{"formula": "ordered Sc0.125Al0.875N", "sg": "Cm", "case": "point defect H(i)", "xc": "an ML model of the study of a defect (r²SCAN, against HSE06's band edges)", "remark": "further charges may be stable", "mid-gap defect formation energy in the most favourable chemical-potential limit [eV]": 1.63}
{"formula": "Pd5In2", "sg": "Ibam", "case": "Pd migration by the interstitial mechanism, path: the easiest", "xc": "ML-r²SCAN on a learned potential's paths", "Em [eV]": 0.39}
{"formula": "a-HfO2–Ni3W interface", "xc": "ML-r2SCAN meta-GGA", "remark": "a learned potential made the glass; this method failed a lab check", "effective work function [eV]": 4.22}
{"formula": "AlN(10-10) covered by YAg", "xc": "ML-r²SCAN with HSE06 band edges", "remark": "this method failed a lab check", "n-type Schottky barrier height [eV]": 2.53}